Estimated by a model fitted to DFT

With surrogate DFT-HSE06, we obtain for the Cu–In complex (Cu_Hf–In_Hf) in monoclinic HfO2 [P2_1/c] (remark: shallow levels aren't counted) a (1−/2−) defect level above the top of the valence band of 1.42 eV.